Estimates from a network trained on simulations for known or invented materials (not calculations):

Crystal; Space group; Theory; Remark; ω_max(Γ) [cm^-1]
H6K2MnO6; R-3; ML-r²SCAN+U; without LO-TO splitting; 3775
Gd3N11Si6; P4bm; ML-r²SCAN+rVV10; without LO-TO splitting; 1166
AgCuEr4S5Yb; P3m1; ML-r²SCAN; without LO-TO splitting; 305
Ge15O32Pd; P-1; ML-r²SCAN; without LO-TO splitting; 854
SrAl2As2 (strontium aluminum arsenide); R-3m; ML-r²SCAN; without LO-TO splitting; 373
MgCdCuF6 (magnesium cadmium copper fluoride); P2_1; ML-r²SCAN+U; without LO-TO splitting; 544
SrSc2F8; C2/m; ML-r²SCAN; without LO-TO splitting; 516
CuSScTe; P2_1/c; ML-r²SCAN; without LO-TO splitting; 318
BiCuNiSe3 (bismuth copper nickel selenide); P2_12_12_1; ML-r²SCAN+rVV10; without LO-TO splitting; 253
CdAuO3; P21/m; ML-r²SCAN+U; without LO-TO splitting; 678
As4Ba3Ge; Pnma; ML-r²SCAN+rVV10; without LO-TO splitting; 281
As2Ba5O2; Fmmm; ML-r²SCAN+rVV10; without LO-TO splitting; 380
Al2B4O9; Pm; ML-r²SCAN; without LO-TO splitting; 1491
BaMg2CrN4; Pmn21; ML-r²SCAN; without LO-TO splitting; 889
KAlO2 (potassium metaaluminate); R-3m; ML-HSE06; without LO-TO splitting; 701
Ca9Sn4Bi2O7 (calcium tin bismuth oxide); P3; ML-r²SCAN+rVV10; without LO-TO splitting; 515
S12Si3Tb4; P2_1/c; ML-r²SCAN; without LO-TO splitting; 599
Be7MnPd2Pt14S24; P-1; ML-r²SCAN; without LO-TO splitting; 561
BaTiSnO5 (barium titanium tin oxide); P2_1/c; ML-r²SCAN; without LO-TO splitting; 801
CaZrO3 (calcium zirconium oxide); Pnma; ML-r²SCAN; without LO-TO splitting; 778
ErRhO3 (erbium rhodium oxide); Pnma; ML-r²SCAN; without LO-TO splitting; 630
Cu2Mn2SbTe12Ti; P-62m; ML-r²SCAN+rVV10; without LO-TO splitting; 232
RbNdW2O8; C2/m; ML-r²SCAN; without LO-TO splitting; 937
Mg2FeCr3O8 (magnesium iron chromium oxide); R-3m; ML-r²SCAN+U; without LO-TO splitting; 679
CGe4Li9Mn3Mo; P4/mmm; ML-r²SCAN; without LO-TO splitting; 703
Cu2Mo2BrO6F3; Cc; ML-r²SCAN; without LO-TO splitting; 969
NdO6Sb3; R3; ML-r²SCANh; without LO-TO splitting; 709
Sn3Zr2S7 (tin zirconium sulfide); P2_1/m; ML-r²SCAN+rVV10; without LO-TO splitting; 346
W2N (ditungsten nitride); P-31m; ML-r²SCAN; without LO-TO splitting; 635
Y3Ag3TiSe8; R-3m; ML-HSEsol; without LO-TO splitting; 238
Sc2MoO6 (scandium molybdenum oxide); Aea2; ML-HSE06; without LO-TO splitting; 887
La-Cu compound LaCu13; Fm-3c; ML-r²SCAN; without LO-TO splitting; 278